# Values estimated by a neural network

ML-r²SCAN+rVV10 run on orthorhombic BiVO4(010) with a hexagonal ScAl3C3(10-12) overlayer finished: minimum atom–atom distance between film and substrate = 1.8 Å
ML-r²SCAN+rVV10 run on orthorhombic CsS(101) with a lorándite TlAsS2(001) overlayer finished: minimum atom–atom distance between film and substrate = 3.0 Å
ML-r²SCAN+rVV10 run on Im-3m Li(110) on P63/mmc MoTe2(0001) finished: minimum atom–atom distance between film and substrate = 2.7 Å
ML-r²SCAN+rVV10 run on F-43m SiC(110) on F-43m Li2AgSb(100) finished: minimum atom–atom distance between film and substrate = 2.0 Å
ML-r²SCAN+rVV10 run on cubic AlAs(110) with a cubic TbHg(111) overlayer finished: minimum atom–atom distance between film and substrate = 2.8 Å
ML-r²SCAN+rVV10 run on Fm-3m LiI(100) on I4mm BaSrTi2O6(110) [perovskite (100)] finished: minimum atom–atom distance between film and substrate = 2.0 Å
ML-r²SCAN+rVV10 run on palmierite-type Ba3V2O8(0001) with an orthorhombic LaFeO3(100) overlayer finished: minimum atom–atom distance between film and substrate = 2.5 Å
ML-r²SCAN+rVV10 run on Fm-3m Ca(100) on Fm-3m Cu(111), fit 2 finished: minimum atom–atom distance between film and substrate = 2.7 Å
ML-r²SCAN+rVV10 run on rhombohedral InBO3(10-11) with a monoclinic CuAl(11-2) overlayer finished: minimum atom–atom distance between film and substrate = 1.8 Å
ML-r²SCAN+rVV10 run on orthorhombic BaNb2O6(010) with a tetragonal SnO2(100) overlayer finished: minimum atom–atom distance between film and substrate = 2.0 Å
ML-r²SCAN+rVV10 run on orthorhombic Bi2SiO5(100) with a M-fergusonite PrNbO4(010) overlayer finished: minimum atom–atom distance between film and substrate = 2.3 Å
ML-r²SCAN+rVV10 run on Fm-3m YN(100) on P-6m2 MoC(10-10) finished: minimum atom–atom distance between film and substrate = 2.3 Å
ML-r²SCAN+rVV10 run on tetragonal SrHCl(001) with a bct In(110) overlayer finished: minimum atom–atom distance between film and substrate = 3.4 Å
ML-r²SCAN+rVV10 run on hexagonal CaIn2P2(10-10) with a β-DyH2(111) overlayer finished: minimum atom–atom distance between film and substrate = 2.4 Å
ML-r²SCAN+rVV10 run on tetragonal CuAlS2(110) with a cubic V3Sb(111) overlayer finished: minimum atom–atom distance between film and substrate = 2.3 Å
ML-r²SCAN+rVV10 run on Pnma SrRuO3(010) on R-3m Sr2NI(10-14) finished: minimum atom–atom distance between film and substrate = 2.0 Å
ML-r²SCAN+rVV10 run on hexagonal BN(0001) with a 4H-CdBr2(0001) [4H polytype] overlayer finished: minimum atom–atom distance between film and substrate = 3.5 Å
ML-r²SCAN+rVV10 run on zircon-type CaCrO4(101) with a β-Ta2N(11-2-1) overlayer finished: minimum atom–atom distance between film and substrate = 1.9 Å
ML-r²SCAN+rVV10 run on hexagonal Pm(0001) with a hexagonal Ru(10-11) overlayer finished: minimum atom–atom distance between film and substrate = 2.7 Å
ML-r²SCAN+rVV10 run on tetragonal BaMoO4(001) with a B2 PrCd(100) overlayer finished: minimum atom–atom distance between film and substrate = 2.4 Å
ML-r²SCAN+rVV10 run on Pm-3n V3Sb(110) on I-42d CuInS2(101) finished: minimum atom–atom distance between film and substrate = 2.2 Å
ML-r²SCAN+rVV10 run on cubic Cs2GeF6(111) with a body-centered cubic Nb(110) overlayer finished: minimum atom–atom distance between film and substrate = 2.3 Å
ML-r²SCAN+rVV10 run on hexagonal SrAgP(10-12) with an anosovite-type Ta3N5(110) overlayer finished: minimum atom–atom distance between film and substrate = 2.2 Å
ML-r²SCAN+rVV10 run on I4/mmm Na2HgO2(110) on Fm-3m HfO2(110) finished: minimum atom–atom distance between film and substrate = 2.1 Å
ML-r²SCAN+rVV10 run on rhombohedral Pt3Te4(0001) with a half-Heusler YNiSb(110) overlayer finished: minimum atom–atom distance between film and substrate = 2.5 Å
ML-r²SCAN+rVV10 run on cubic GaP(110) with a cubic ZnAl2O4(110) overlayer finished: minimum atom–atom distance between film and substrate = 1.9 Å
ML-r²SCAN+rVV10 run on rhombohedral RbDyS2(0001) with a cubic SrF2(111) overlayer, fit 2 finished: minimum atom–atom distance between film and substrate = 3.0 Å
ML-r²SCAN+rVV10 run on cubic Nb3Sn(100) with a face-centered cubic Au(111) overlayer finished: minimum atom–atom distance between film and substrate = 2.7 Å
ML-r²SCAN+rVV10 run on antifluorite Na2O(111) with a stannite-type Cu2CdSnTe4(001) overlayer finished: minimum atom–atom distance between film and substrate = 2.0 Å
ML-r²SCAN+rVV10 run on tetragonal AlInAs2(100) [zincblende (110)] with a D019 Ti3Al(0001) overlayer finished: minimum atom–atom distance between film and substrate = 2.5 Å
ML-r²SCAN+rVV10 run on CuAu-type NbIr(101) with a body-centered tetragonal Pa(110) overlayer finished: minimum atom–atom distance between film and substrate = 2.8 Å
ML-r²SCAN+rVV10 run on orthorhombic Si2N2O(010) with a hexagonal close-packed Os(10-11) overlayer finished: minimum atom–atom distance between film and substrate = 2.0 Å